Calculated results with some random noise added

[approximate HSE06] θ-Al2O3, V_O-V_O pair: energy released by the reaction v_O(0) + v_O(0) → v_O–v_O(0) = 0.32 eV
[approximate HSE06] polar orthorhombic HfO2, C on O's site next to C on O's site (remark: a level of C_O–C_O may be missing): binding energy of the pair in charge state -1 = 3.39 eV
[approximate HSE06] diamond cubic Si (space group Fd-3m), single Cl interstitial adjacent to Ge on the Si sublattice: fixed-charge binding energy for Ge_Si(0) + Cl_i(0) → Ge_Si–Cl_i(0) = 0.22 eV
[approximate HSE06] germanium, C on Ge's site next to a vacancy of Ge: binding energy of the complex formed via C_Ge(0) + v_Ge(-2) → C_Ge–v_Ge(-2) = -0.05 eV
[approximate HSE06] alpha-quartz SiO2, substitutional F on the O sublattice beside a F atom occupying an O site: fixed-charge binding energy (q = -2) = -1.02 eV
[approximate HSE06] bulk 2H-MoS2, Nb at a Mo site next to a H interstitial: E_B (neutral) = 1.31 eV
[approximate HSE06] h-BN, 1NN complex of the N_B substitutional defect with Mg on the B sublattice (remark: Mg_B–N_B(-2) has rearranged away from the named sites; some electrons of Mg_B–N_B(-2) may be the host's own; the host may rearrange around Mg_B–N_B(-2); the host may rearrange around N_B(-1)): energy gain upon Mg_B(-1) + N_B(-1) → Mg_B–N_B(-2) = 0.83 eV
[approximate HSE06] m-ZrO2, Al atom occupying a Zr site next to F replacing an O atom: binding energy (positive if they attract) (Fermi level at mid-gap) = 1.09 eV
[approximate HSE06] zinc-blende GaP, Si at a site normally held by Ga paired with the N-on-P substitution at nearest-neighbour distance: binding energy (positive if they attract) (N_P(0) + Si_Ga(+1) + 2 e⁻ → N_P–Si_Ga(-1)) = 0.75 eV
[approximate HSE06] wurtzite AlN (space group P63mc), nearest-neighbour configuration of Ge on the Al sublattice and a single Ga atom replacing Al: binding energy (positive if they attract) (Ga_Al(0) + Ge_Al(+1) → Ga_Al–Ge_Al(+1)) = -0.36 eV
[approximate HSE06] diamond, O at a C site paired with interstitial C: binding energy (positive if they attract) (between neutral defects) = 9.27 eV
[approximate HSE06] cubic In2O3, W on In's site next to a vacancy of In: Fermi-level-dependent binding energy at the conduction band's bottom = 3.81 eV
[approximate HSE06] 4H-SiC (space group P63mc), Be-on-Si substitution adjacent to the Ge-on-Si substitution: fixed-charge binding energy (q = -1) = -0.01 eV